Approximate values: calculated results with some random noise added.

Question: For Br as an interstitial at the interface of Ge on Si(111) (1.95×10¹⁴ per cm²) (remark: another sort of site lies lower), what is the solute segregation energy ΔE_seg referenced to a bulk-like site in Ge in approximate HSE06? Answer: 0.05 eV.
For a system consisting of N substituting for Ge at the interface between GaAs and the Ge(001) substrate (1.55×10¹⁴/cm²), the approximate r2SCAN solute segregation energy ΔE_seg referenced to a bulk-like site in Ge is -0.47 eV.
The table lists the approximate HSE06 energy of segregation to the interface from within InP for a substitutional Se impurity (As or P site) at the In₀.₅Ga₀.₅As/InP(001) interface (1.43×10¹⁴/cm²) as -0.03 eV.
The table lists the approximate HSE06 energy of segregation to the interface from within Si₀.₇₅Ge₀.₂₅ for H as an interstitial at the interface of Si0.75Ge0.25 on Si(001) (1.69×10¹⁴ per cm²) (remark: the alloy is an ordered stand-in) as about -0.09 eV.
Here the solute segregation energy ΔE_seg referenced to a bulk-like site in Si for the Ge/Si(110) heterostructure with an interfacial Ge or Si atom replaced by Bi (1.59×10¹⁴/cm²) is given by approximate HSE06 as -0.05 eV.
The approximate HSE06 data give the energy of segregation to the interface from within In₀.₅Ga₀.₅P for a substitutional Sc impurity (Ga or In site) at the In₀.₅Ga₀.₅P/GaAs(001) interface (1.56×10¹⁴/cm²) as about 0.12 eV.
For the energy of segregation to the interface from within GaN for a substitutional Ge impurity (Al or Ga site) at the Al₀.₂₅Ga₀.₇₅N/GaN(0001) interface (2.85×10¹⁴/cm²), the approximate HSE06 value is 0.04 eV.
When Zn in place of Al or Ga at the interface of AlAs on GaAs(001) (1.56×10¹⁴ per cm²) is treated with approximate HSE06, the energy of segregation to the interface from within AlAs is about -0.15 eV.
The solute segregation energy ΔE_seg referenced to a bulk-like site in Si that approximate r2SCAN assigns to As incorporated on Ge or Si sites at the boundary between the Si₀.₅Ge₀.₅ layer and the underlying Si(110) (1.19×10¹⁴/cm²) (remark: the alloy is an ordered stand-in) is 0.00 eV.
If approximate HSE06 is used for tin replacing germanium or silicon at the interface between the Ge layer and the Si₀.₂₅Ge₀.₇₅(001) substrate (1.59×10¹⁴/cm²) (remark: the alloy is an ordered stand-in), the resulting energy of segregation to the interface from within Si₀.₂₅Ge₀.₇₅ is -0.06 eV.
Within approximate HSE06, the solute segregation energy ΔE_seg referenced to a bulk-like site in Ge for Se in place of Ge or Si at the interface of Ge on Si0.25Ge0.75(001) (1.59×10¹⁴ per cm²) (remark: the alloy is an ordered stand-in) comes to about -0.12 eV.
